A fitted model's guesses for real and hypothetical materials:

compound	symmetry	system	theory	remark	result
Zr3GaCuPPd	#99	-	ML-r2SCAN meta-GGA	-	volume 17.5 Å³/atom
Al2Ag2SeS3	#5	F-for-Se substitution (FSe), growth conditions giving the lowest defect formation energy	ML-r2SCAN with HSE06 band edges	further charges may be stable	formation energy with Fermi level at valence band top (charge 0) 2.64 eV